Learned estimates of DFT results for materials that may not exist (not simulated directly):

Task: estimate the ML-r2SCAN+U result for a neutral Zn vacancy in La2ZnMnO6 in P21/c (Zn-rich).
Answer: formation enthalpy 5.4 eV

Task: estimate the ML-r2SCAN result for neutral V_{Sr} in tetragonal SrAl in P4 (Sr-rich).
Answer: formation enthalpy 1.8 eV

Q: What does ML-r2SCAN+rVV10 with HSE06 band edges give for P4̄2m AgIn₅Se₈(001)/Pm3̄m SrTiO₃(110)?
A: The barrier height for holes going from AgIn₅Se₈ to SrTiO₃ is 1.3 eV.

Q: What does ML-r2SCAN with HSE06 band edges give for La on Sr's site in SrCaO2 in I41/amd (remark: further charges may be stable)?
A: The donor level (1+/0) above Ev is 5.0 eV.

Task: estimate the ML-r2SCAN result for trigonal La₁₄Ti₁₂O₄₅ in P312.
Answer: electronic part of the relative permittivity at the r²SCAN level 5.4

Q: What does ML-r2SCAN+rVV10 give for orthorhombic CsBa₄Ca₂AgTe₇ in P2₁2₁2₁?
A: The me* is 0.6 mₑ.

Task: estimate the ML-r2SCAN+rVV10 with HSE06 band edges result for Fm-3m BaS(100) on Ia-3 Y2O3(110).
Answer: barrier height for holes going from BaS to Y₂O₃ 1.4 eV

Task: estimate the ML-r2SCAN result for the rhombohedral Zr₂Co₅Ga₂ (112̄0) surface in R3̄m.
Answer: work function φ 4.2 eV

Task: estimate the ML-HSE06 with spin–orbit coupling result for the In₀.₃₇₅Ga₀.₆₂₅As₀.₄₃₇₅Sb₀.₅₆₂₅/In₀.₀₆₂₅Al₀.₂₅Ga₀.₆₈₇₅As₀.₃₇₅Sb₀.₆₂₅ heterojunction on InAs(001) (remark: this method failed a lab check).
Answer: barrier height for electrons going from In₀.₃₇₅Ga₀.₆₂₅As₀.₄₃₇₅Sb₀.₅₆₂₅ to In₀.₀₆₂₅Al₀.₂₅Ga₀.₆₈₇₅As₀.₃₇₅Sb₀.₆₂₅ 0.3 eV

Q: What does ML-r2SCAN+rVV10 give for P63mc CdSe(11-20) on P63/m Sr3GaN3(0001) (remark: this method failed a lab check)?
A: The interfacial work of separation is 0.8 J m-2.

Q: What does ML-r2SCAN give for hexagonal Ti₄InN₃ in P6₃/mmc (remark: without LO-TO splitting)?
A: The maximum zone-center phonon frequency (no LO-TO splitting) is 597 cm-1.

Task: estimate the ML-r2SCAN+rVV10 with HSE06 band edges result for P63/mmc BN(0001) on Ia-3d Y3Al5O12(110).
Answer: barrier height for holes going from BN to Y₃Al₅O₁₂ 0.4 eV

Task: estimate the ML-r2SCAN+rVV10 result for non-crystalline W-Zr-Si-O (cation ratio W:Zr:Si = 68:20:12) (remark: a learned potential made the glass).
Answer: formation energy E_f -2.5 eV per atom

Q: What does ML-r2SCAN on a learned potential's paths give for oxygen vacancy hopping in bixbyite gallium oxide (ion charge: -2, path: the easiest)?
A: The migration barrier is 1.1 eV.

Task: estimate the ML-r2SCAN result for the cubic La₃TlC (111) surface in Pm3̄m.
Answer: work function φ 2.8 eV

Q: What does ML-r2SCAN give for cubic FeAlCuSn in F4̄3m?
A: The formation energy is 0.1 eV per atom.

Q: What does ML-r2SCAN give for the trigonal U₂PN₂ (0001) surface in P3̄m1?
A: The γ_surf is 1.2 J m-2.

Task: estimate the ML-B3LYP result for Ta2Te4O13 in P-1.
Answer: static dielectric constant κ 30

Task: estimate the ML-r2SCAN+U+rVV10 result for orthorhombic Sc₃Cr₂F₁₃ in Fdd2.
Answer: me* 7 mₑ

Q: What does ML-HSE06 give for cubic Mn₃ScO₆ in Ia3̄?
A: The ion-clamped dielectric constant is 5.0.

Task: estimate the ML-r2SCAN+rVV10 with HSE06 band edges result for the 1L SnS/Ti(0001) interface (remark: this method failed a lab check).
Answer: electron Schottky barrier 1.1 eV

Q: What does ML-r2SCAN give for Ti2Mo3Al5 in C2/m?
A: The estimated band-gap energy is 0.0 eV.

Q: What does ML-r2SCAN+rVV10 with HSE06 band edges give for monolayer Bi2Se3 on NbC(100) (remark: this method failed a lab check)?
A: The electron Schottky barrier is -0.9 eV.

Q: What does ML-HSE06 give for rhombohedral Ir₂O₃ (iridium(III) oxide) in R3̄?
A: The ion-clamped dielectric constant is 9.

Q: What does ML-r2SCAN, quasi-harmonic to first order give for Mn5Fe3Si16 in Cm?
A: The average linear CTE at 300 K (r2SCAN) is 8 ×10⁻⁶ K⁻¹.

Q: What does ML-r2SCAN give for Ca and Ge on each other's sites in orthorhombic Ca₂GeO₄ (calcium orthogermanate) in Cmc2₁ (charge: 0)?
A: The swap energy ΔE_swap for two nearby atoms is 3.3 eV.

Task: estimate the ML-r2SCAN result for the (101) surface of SrIr2Si2 in I4/mmm.
Answer: work function φ 4.3 eV

Task: estimate the ML-HSE06 result for Sb on Li's site in CsLi2Sb in Cmcm (remark: further charges may be stable).
Answer: donor level (1+/0) above Ev 0.6 eV

Task: estimate the ML-r2SCAN result for cubic Cs₂SnH₆ in Fm3̄m.
Answer: me* 0.4 mₑ

Task: estimate the ML-r2SCAN result for the triclinic Y₂WS₄ (101) surface in P1̄.
Answer: γ_surf 0.6 J m-2

Q: What does ML-r2SCAN+rVV10 with HSE06 band edges give for In_{Li} in monoclinic Li₂In₂Se₃S in C2 (remark: further charges may be stable)?
A: The donor level (1+/0) above Ev is 2.1 eV.

Task: estimate the ML-r2SCAN result for rhombohedral La₂MgNbO₆ in R3̄.
Answer: rigidity modulus 67 GPa